Estimated by a model fitted to DFT

We ran ML-estimated HSE06 on the Ca_Ga–Nb_Ga pair in CuAu-type InGaAs2 (an ordered alloy) (remark: shallow levels aren't counted) and found that its E(1+/1−) - E_VBM is 0.61 eV.
We ran estimated HSE06 on the Cu_i–H_i pair in β-gallium sesquioxide (remark: shallow levels aren't counted) and found that its E(3+/2+) - E_VBM is 1.47 eV.
We ran ML-predicted HSE06 on Lu on Hf's site next to Si on O's site in monoclinic HfO2 (P21/c) and found that its pair binding energy (energy cost of separating the pair) for Lu_Hf^{1-} + Si_O^{1-} ⇌ (Lu_Hf-Si_O)^{2-} is -0.1 eV.
We ran ML-HSE06 on the Cl_O–F_i pair in corundum (aluminum(III) oxide) (remark: shallow levels aren't counted) and found that its E(1+/0) - E_VBM is 1.4 eV.
When the Te_O–Be_i pair in α-quartz silicon(IV) oxide is calculated with surrogate HSE06, the pair binding energy (energy cost of separating the pair) for Te_O^{1+} + Be_i^{2+} ⇌ (Te_O-Be_i)^{3+} is -1.12 eV.
We ran ML-estimated HSE06 on the C_Zr–Ge_Zr pair in monoclinic zirconium(IV) oxide (remark: shallow levels aren't counted) and found that its E(0/2−) - E_VBM is 3.61 eV.
When O-vacancy-assisted migration of O-site F in bixbyite scandium sesquioxide (1+ charge state) is calculated with ML-estimated HSE06, the migration barrier is 2.42 eV.
We ran ML-predicted HSE06 on the Al_La–Mn_La pair in hexagonal lanthanum sesquioxide and found that its pair binding energy (energy cost of separating the pair) for Al_La^{0} + Mn_La^{1-} ⇌ (Al_La-Mn_La)^{1-} is 0.14 eV.
We ran surrogate HSE06 on the S_C–Ni_i pair in 3C-carborundum (No. 216) and found that its pair binding energy (energy cost of separating the pair) for neutral defects is 0.11 eV.
When the B_Mo–Re_Mo pair in 2H-moly disulfide is calculated with ML-predicted HSE06 (remark: shallow levels aren't counted), the E(1−/2−) - E_VBM is 0.97 eV.
We ran ML-HSE06 on the Zr_In–Li_i pair in cubic diindium trioxide and found that its pair binding energy (energy cost of separating the pair) for neutral defects is -0.35 eV.
When the C_P–Ga_P pair in zincblende indium monophosphide is calculated with estimated HSE06 (remark: shallow levels aren't counted), the E_CBM - E(1+/0) is 0.99 eV.
We ran surrogate HSE06 on Mn migration by the interstitial mechanism in AlN (P63mc) (wurtzite, charge +1) and found that its migration barrier is 2.65 eV.
We ran surrogate HSE06 on the C_Ga–Ga_i pair in wurtzite gallium mononitride (No. 186) and found that its pair binding energy (energy cost of separating the pair) for C_Ga^{1+} + Ga_i^{1+} + e⁻ ⇌ (C_Ga-Ga_i)^{1+} is 3.98 eV.
When interstitial C next to interstitial vanadium (V, which isn't a vacancy) in diamond cubic Si (Fd-3m) is calculated with ML-estimated HSE06, the pair binding energy (energy cost of separating the pair) for C_i^{0} + vanadium_i^{0} ⇌ (C_i-vanadium_i)^{0} is 2.29 eV.
When B on N's site next to interstitial Na in h-BN (P63/mmc) is calculated with surrogate HSE06, the pair binding energy (energy cost of separating the pair) for B_N^{1-} + Na_i^{1+} ⇌ (B_N-Na_i)^{0} is 1.71 eV.
We ran ML-predicted HSE06 on Si migration by the vacancy mechanism in ZnTe (F-43m) (zinc-blende, on Zn's site, paired with a vacancy of Zn, charge -2) and found that its migration barrier is 1.62 eV.